Machine-learning estimates, not calculations

ML-predicted r2SCAN+rVV10 gives the cubic antiperovskite K$_{3}$OI(110)/inverse perovskite K$_{3}$AuO(110) interface a work of separation of 0.77 J m⁻².
ML-predicted r2SCAN+rVV10 gives the cubic LaS(100)/cubic TaN(100) interface a work of separation of 1.13 J m⁻².
ML-predicted r2SCAN+rVV10 predicts that the monoclinic BaBiO$_{3}$(111)/cubic TbNiSb(110) interface has a work of separation of 2.95 J m⁻².
ML-predicted r2SCAN+rVV10 predicts that the tetragonal Cs$_{2}$HgO$_{2}$(001)/B1 MgO(100) interface has a work of separation of 0.23 J m⁻².
ML-predicted r2SCAN+rVV10 predicts that the cubic AlP(110)/cubic RbCl(110) interface has a work of separation of 0.38 J m⁻².
ML-predicted r2SCAN+rVV10 predicts that the orthorhombic VB(010)/WC-type ZrTe(10$\bar{1}$1) interface has a work of separation of 3.28 J m⁻².
ML-predicted r2SCAN+rVV10 predicts that the cubic GaP(110)/cubic CdTe(110) interface has a work of separation of 0.59 J m⁻².
ML-predicted r2SCAN+rVV10 gives P-62m Pd2Si(0001) on P-3m1 TiSe2(0001) a work of separation of 1.04 J m⁻².
ML-predicted r2SCAN+rVV10 predicts that Pm-3m K3OI(110) on Pnma BaI2(100) has a work of separation of 0.25 J m⁻².
ML-predicted r2SCAN+rVV10 predicts that C2/m CoGe(001) on Cmce BaB2Se6(001) (remark: this method failed a lab check: work of separation) has a work of separation of 1.24 J m⁻².
ML-predicted r2SCAN+rVV10 predicts that Pm-3m HoRh(111) on Pm-3m CsCl(110) (remark: this method failed a lab check: work of separation) has a work of separation of 0.68 J m⁻².
ML-predicted r2SCAN+rVV10 gives the cubic Nb$_{3}$Sn(100)/tetragonal AlGaAs$_{2}$(100) [zincblende (110)] interface (remark: this method failed a lab check: work of separation) a work of separation of 2.23 J m⁻².
ML-predicted r2SCAN+rVV10 predicts that Hf(0001)/molybdenum disilicide-type MoSi$_{2}$(001) (remark: this method has passed no lab check, and failed one on pairs that react) has a work of separation of 4.25 J m⁻².
ML-predicted r2SCAN+rVV10 predicts that the rhombohedral YI$_{3}$(0001)/cubic C(111) interface has a work of separation of 0.5 J m⁻².
ML-predicted r2SCAN+rVV10 predicts that Fm-3m Cu(111) on Cmc21 Mg2PN3(100) (remark: this method failed a lab check: work of separation) has a work of separation of 1.26 J m⁻².
ML-predicted r2SCAN+rVV10 gives the cubic LaSb(100)/chalcopyrite CuBS$_{2}$(103) interface (remark: this method failed a lab check: work of separation) a work of separation of 0.97 J m⁻².